compound  symmetry  functional  ωp [eV]
monoclinic SrCu2Zn  Cm  ML-r2SCAN meta-GGA  5.15
triclinic Sr13Mg2  P-1  ML-r2SCAN meta-GGA  2.00